Values estimated by a neural network for real and hypothetical materials:

We ran ML-r2SCAN+rVV10 on amorphous B58Si25Y17 oxide (remark: a learned potential made the glass) and found that its mass density is 2.8 g/cm³.

We ran ML-r2SCAN meta-GGA on melt-quenched amorphous Ir-Ta-Zr (42 at.% Ta and 15 at.% Zr, balance Ir) (remark: a learned potential made the glass) and found that its mass density is 15.4 g/cm³.